Formula; Space group; Theory; Remark; Result
OCu4Zn7; P2/m; ML-r²SCAN; -; bulk modulus 121 GPa
two-layer ZnBi2Te4; -; ML-r2SCAN+rVV10; this method failed a lab check; work of separation 0.301 J/m²
a-ZrO2-Nb2O5-La2O3-Al2O3 (molar ratio 69.3:19:7.8:3.9); -; ML-r2SCAN+rVV10; a learned potential made the glass; density 5.28 g/cm³
P63/mmc LaSeF(10-10)/Pmc21 ScAlN2(010) [wurtzite (10-10)] stack; -; ML-r2SCAN+rVV10; this method failed a lab check; work of separation 1.12 J/m²
a-SiO2-Al2O3-La2O3 (molar ratio 78.8:13.9:7.3); -; ML-HSE06; a learned potential made the glass; predicted gap with tail states 5.70 eV
R-3c Ga2O3(01-12)/I41/amd CaCrO4(100) heterojunction; -; ML-r2SCAN+rVV10 with HSE06 band edges; -; valence offset (film less substrate) 0.43 eV
FeZn3La3Ca8Si18(001) slab; Fmmm, orthorhombic; ML-r²SCAN; -; work function 3.30 eV
Si0.5625Ge0.34375Sn0.09375/Si0.75Ge0.15625S0.09375 on Ge(110); -; ML-HSE06 + spin-orbit coupling; this method failed a lab check; electron barrier from the first layer into the second -0.19 eV